crystal  functional  remark  electron Schottky barrier [eV]
Sr2Ta2O7 (010) contacted by Ni3Sn4 (001)  ML-r2SCAN+rVV10 with HSE06 band edges  this method failed a lab check  0.2
RbMnF3 (100) contacted by LaZn (111)  ML-r2SCAN+rVV10 with HSE06 band edges  this method failed a lab check  1.5
SiC2N4 (100) contacted by NiAl (110)  ML-r2SCAN+rVV10 with HSE06 band edges  this method failed a lab check  3.2
Ca3SnO (110) contacted by Fe (110)  ML-r2SCAN+rVV10 with HSE06 band edges  this method failed a lab check  0.6
I4/mcm Ta2Si(112) on Cmcm CsAgO(110)  ML-r2SCAN+rVV10 with HSE06 band edges  this method failed a lab check  0.6
LiB3O5 (100) contacted by CuAl (10-1)  ML-r2SCAN+rVV10 with HSE06 band edges  this method failed a lab check  2.6
C2/m TiO(20-1) on F-43m CdS(110)  ML-r2SCAN+rVV10 with HSE06 band edges  this method failed a lab check  0.0
I4/mmm Pt2Si(100) on I41/a BaMoO4(001)  ML-r2SCAN+rVV10 with HSE06 band edges  this method failed a lab check  1.4
P6/mmm TaB2(0001) on P-4m2 InGaAs2(100) [zincblende (110)]  ML-r2SCAN+rVV10 with HSE06 band edges  this method failed a lab check  -0.2
I41md TaP(001) on R-3m MgB9N(0001)  ML-r2SCAN+rVV10 with HSE06 band edges  this method failed a lab check  0.9
4H SiC (0001)A contacted by TiAl (001)  ML-r2SCAN+rVV10 with HSE06 band edges  this method failed a lab check  1.5
Tl2PtCl6 (111) contacted by MnPd (001)  ML-r2SCAN+rVV10 with HSE06 band edges  this method failed a lab check  0.4